* Sr3CaCo8Ge8 (I4/mmm): ML-r2SCAN reflection dip wavelength λ_dip 481 nm
* MnSe2S9N6O23 (P-1, triclinic): ML-HSE06 estimated Eg (with SOC) 2.99 eV
* CaZn3Sn4O12 (Im-3): ML-r2SCAN ΔE(VB1–VB2) 0.000 eV
* NaGdHgF6 (P3, trigonal): ML-r2SCAN electron effective mass along the c axis 0.64 m₀
* Cu2Ta2O7 (P-1, triclinic): ML-r2SCAN and HSE06 refractive index 2.03
* YHfPt2 (P2_1/m, monoclinic): ML-r2SCAN spectral reflectance R(λ) at 450 nm 44.4 %
* Te21H15FO2S (P2_1, monoclinic): ML-r2SCAN+rVV10 shifted to the HSE06 gap ideal solar cell efficiency η (thickness L = 0.5 μm, direct absorption) 25.2 %
* Hf2AgPd16 (R3m): ML-r2SCAN interband contribution to ε2 at 0.75 eV 56